compound & space group & method & r²SCAN orientation-averaged coefficient of linear thermal expansion at 300 K [×10⁻⁶ K⁻¹] \\
\hline
BaPr₂CoS₅ & No. 140 & ML-r2SCAN, quasi-harmonic to first order & 14.3 \\
SrLaCuO₂(BO₃) & No. 100 & ML-r2SCAN, quasi-harmonic to first order & 11.7 \\
Al₃Co₃Ir₆Pt & No. 119 & ML-r2SCAN, quasi-harmonic to first order & 8.1 \\
BaU2S5 & P21/c & ML-r2SCAN, quasi-harmonic to first order & 12.9 \\